# Output of a DFT surrogate

When CaAu2Si4 (space group Fddd) is calculated with ML-DFT-r2SCAN, the enthalpy of formation is -0.26 eV atom⁻¹.